Output of a DFT surrogate for possibly hypothetical materials

Li3La8ErSn5Bi3 in No. 1 by ML-r2SCAN meta-GGA => stiffness coefficient c13 26 GPa
BaIrPdGa2 in No. 129 by ML-r2SCAN meta-GGA => stiffness coefficient c13 79 GPa
Al2Te2Se in No. 44 by ML-r2SCAN+rVV10 => stiffness coefficient c13 19 GPa
K2Ga4IrPt in No. 65 by ML-r2SCAN+rVV10 => stiffness coefficient c13 19 GPa